A fitted model's guesses for materials that may not exist (not simulated directly).

[ML-r2SCAN+rVV10 with HSE06 band edges] monolayer HfS2 on Bi(0001) (remark: this method failed a lab check): n-type Schottky barrier height = 0.2 eV
[ML-r2SCAN+rVV10 with HSE06 band edges] hafnium ditelluride–bismuth oxychloride monolayer interface (remark: this method failed a lab check): n-type Schottky barrier height = 0.2 eV
[ML-r2SCAN+rVV10 with HSE06 band edges] monolayer HfS2 on ZrC(100) (remark: this method failed a lab check): n-type Schottky barrier height = 0.2 eV
[ML-r2SCAN+rVV10 with HSE06 band edges] titanium disulfide–tin monosulfide monolayer interface (remark: this method failed a lab check): n-type Schottky barrier height = 1.9 eV
[ML-r2SCAN+rVV10 with HSE06 band edges] titanium diselenide–MoSSe monolayer (Se side down) interface (remark: this method failed a lab check): n-type Schottky barrier height = 1.7 eV
[ML-r2SCAN+rVV10 with HSE06 band edges] monolayer h-BN on Pd(111) (remark: this method failed a lab check): n-type Schottky barrier height = 3.3 eV
[ML-r2SCAN+rVV10 with HSE06 band edges] monolayer α-In2Se3 (octahedral In down) on NiAl(110) (remark: this method failed a lab check): n-type Schottky barrier height = -0.1 eV
[ML-r2SCAN+rVV10 with HSE06 band edges] monolayer MoSSe (Se side down) on Nb(100) (remark: this method failed a lab check): n-type Schottky barrier height = 0.8 eV
[ML-r2SCAN+rVV10 with HSE06 band edges] monolayer ZrSe3 on In(101) (remark: this method failed a lab check): n-type Schottky barrier height = 0.4 eV
[ML-r2SCAN+rVV10 with HSE06 band edges] monolayer GaSe on V(110) (remark: this method failed a lab check): n-type Schottky barrier height = 1.5 eV
[ML-r2SCAN+rVV10 with HSE06 band edges] titanium nitride (110)–palladium diselenide monolayer interface (remark: this method failed a lab check): n-type Schottky barrier height = 1.0 eV
[ML-r2SCAN+rVV10 with HSE06 band edges] ruthenium aluminide (110)–antimony telluride monolayer interface (remark: this method failed a lab check): n-type Schottky barrier height = -0.1 eV
[ML-r2SCAN+rVV10 with HSE06 band edges] iridium ditelluride–WSi₂N₄ monolayer interface (remark: this method failed a lab check): n-type Schottky barrier height = 2.0 eV
[ML-r2SCAN+rVV10 with HSE06 band edges] silver (100)–gallium(II) sulfide monolayer interface (remark: this method failed a lab check): n-type Schottky barrier height = 0.5 eV
[ML-r2SCAN+rVV10 with HSE06 band edges] zirconium silicon telluride–zirconium diselenide monolayer interface (remark: this method failed a lab check): n-type Schottky barrier height = 0.3 eV
[ML-r2SCAN+rVV10 with HSE06 band edges] indium (001)–molybdenum diselenide monolayer interface (remark: this method failed a lab check): n-type Schottky barrier height = 0.5 eV
[ML-r2SCAN+rVV10 with HSE06 band edges] nickel disilicide (110)–titanium trisulfide monolayer interface (remark: this method failed a lab check): n-type Schottky barrier height = 0.2 eV
[ML-r2SCAN+rVV10 with HSE06 band edges] platinum (100)–zirconium nitride chloride monolayer interface (remark: this method failed a lab check): n-type Schottky barrier height = 0.5 eV
[ML-r2SCAN+rVV10 with HSE06 band edges] iron (110)–bismuth oxybromide monolayer interface (remark: this method failed a lab check): n-type Schottky barrier height = -0.6 eV
[ML-r2SCAN+rVV10 with HSE06 band edges] monolayer HfSe2 on TaN(100) (remark: this method failed a lab check): n-type Schottky barrier height = 0.2 eV
[ML-r2SCAN+rVV10 with HSE06 band edges] Td-WTe₂–zirconium disulfide monolayer interface (remark: this method failed a lab check): n-type Schottky barrier height = 0.3 eV
[ML-r2SCAN+rVV10 with HSE06 band edges] monolayer BiOI on Rh(110) (remark: this method failed a lab check): n-type Schottky barrier height = -0.4 eV
[ML-r2SCAN+rVV10 with HSE06 band edges] titanium carbide (100)–tungsten diselenide monolayer interface (remark: this method failed a lab check): n-type Schottky barrier height = 1.0 eV
[ML-r2SCAN+rVV10 with HSE06 band edges] monolayer SnSe2 on Pt(111) (remark: this method failed a lab check): n-type Schottky barrier height = 0.1 eV
[ML-r2SCAN+rVV10 with HSE06 band edges] iron (110)–WSi₂N₄ monolayer interface (remark: this method failed a lab check): n-type Schottky barrier height = 0.9 eV
[ML-r2SCAN+rVV10 with HSE06 band edges] monolayer MoSSe (S side down) on Cu3Au(111) (remark: this method failed a lab check): n-type Schottky barrier height = 0.4 eV
[ML-r2SCAN+rVV10 with HSE06 band edges] vanadium ditelluride–gallium selenide monolayer interface (remark: this method failed a lab check): n-type Schottky barrier height = 1.4 eV
[ML-r2SCAN+rVV10 with HSE06 band edges] aluminum (100)–gallium(II) sulfide monolayer interface (remark: this method failed a lab check): n-type Schottky barrier height = 0.8 eV
[ML-r2SCAN+rVV10 with HSE06 band edges] monolayer PtS2 on AuAl2(111) (remark: this method failed a lab check): n-type Schottky barrier height = 1.0 eV
[ML-r2SCAN+rVV10 with HSE06 band edges] gold (110)–arsenene monolayer interface (remark: this method failed a lab check): n-type Schottky barrier height = 0.6 eV
[ML-r2SCAN+rVV10 with HSE06 band edges] titanium nitride (100)–tin diselenide monolayer interface (remark: this method failed a lab check): n-type Schottky barrier height = 0.0 eV
[ML-r2SCAN+rVV10 with HSE06 band edges] niobium carbide (100)–platinum ditelluride monolayer interface (remark: this method failed a lab check): n-type Schottky barrier height = 0.5 eV